Estimates, from a fitted model

Each compound, then its ML-estimated bulk modulus B [GPa]
Ba2.8Sr0.2Ca2Si2N6 is 87
In₂PTe₄ is 21.9
La₃Mg₂O₁₄Sb₃ is 149
ZnCrRh is 168
HoMgZrC is 79
Ge₂P₆Se₁₁ is 19.2
Fe₃As₂O₈ is 84
ErFe₄P₃O₁₅ is 131